Rough figures, taken from calculations and perturbed at random

| Compound | Symmetry | System | Method | Remark | Transition level below conduction band (0/-1) [eV] |
|---|---|---|---|---|---|
| HfZrO4 | Pc | complex of fluorine in place of one oxygen atom and a vacant zirconium site, an ordered alloy | approximate HSE06 | the host may rearrange around F_O–v_Zr(0); F_O–v_Zr can rearrange into a lower defect | 4.13 |